None of the values below was calculated or measured; each is a machine-learned estimate of what the named method would yield. Some random noise has been added.

For an Agᵢ-Zn_Hf pair in zircon-type HfSiO₄, we find the surrogate HSE06 complex binding energy for neutral pair from neutral constituents (positive means attraction) to be 6.6 eV.
The surrogate HSE06 prediction for the binding energy (positive if they attract) (between neutral defects) of a Ga monovacancy neighboring the Co interstitial (V$_{Ga}$–Co$_{i}$) in zinc-blende gallium arsenide is about 4.0 eV.
Property: neutral binding energy (referenced to the two isolated neutral defects, positive if pairing is favoured); system: one gold atom adsorbed on the sheet with the fluorine-on-Mo substitution as its nearest neighbour in monolayer MoTe$_2$; surrogate HSE06 value: 3.0 eV.
Question: For the Zn interstitial adjacent to the Pd interstitial in alpha-quartz silica (P3_221, #154), what is the E_bind (neutral defects, positive if bound) in surrogate HSE06? Answer: 1.73 eV.
We consider the complex formed by Ga-site Ni and Ga-site Fe in gallium antimonide, for which the surrogate HSE06 binding energy E_b for neutral pair from neutral constituents (isolated defects minus complex) is 0.1 eV.
In this work, the complex binding energy (neutral defects, energy cost of separating the pair) for an interstitial carbon atom neighboring an interstitial scandium atom (Cᵢ–Scᵢ) in ZrSiO₄ (I4₁/amd) at the surrogate HSE06 level is about 3.8 eV.
For a pair made of Ag at an interstitial site and a Hf atom occupying a Cu lattice site (Ag_{i}–Hf_{Cu}) in cuprite (Cu2O), the pairing energy for neutral defects (energy cost of separating the pair) at the surrogate HSE06 level of theory is 2.2 eV.
Checked the surrogate HSE06 pair binding energy (neutral defects, energy released on pairing) for the $\mathrm{Fe_{Ga}}$–$\mathrm{Ca_{Ga}}$ center in GaP and got about 0.74 eV.
Density functional theory with surrogate HSE06 puts the binding energy for neutral defects (energy released on pairing) for the F-W pair (F_S–W_i) in 2H-molybdenum disulfide (No. 194) at 1.3 eV.
For the complex binding energy for neutral pair from neutral constituents (positive = bound) of the Re–vacancy complex (Re_Ga–V_P) in zinc-blende GaP (F-43m, #216), surrogate HSE06 yields 0.88 eV.
The pair binding energy (neutral pair from neutral constituents, energy cost of separating the pair) obtained with surrogate HSE06 for a pair made of a chlorine substitutional on arsenic and a molybdenum interstitial in zinc-blende GaAs (F-43m, No. 216) is 0.2 eV.
Surrogate HSE06 predicts the pairing energy for neutral pair from neutral constituents (positive if bound) for the arsenic–vacancy complex (As_Si–Va_Si) in zircon-type HfSiO4 to be 3.9 eV.
Going by surrogate HSE06, the Eb (positive if bound) for neutral pair from neutral constituents for the chromium–scandium complex (Cr_B–Sc_i) in cubic AsB (F-43m, #216) should be 2.1 eV.
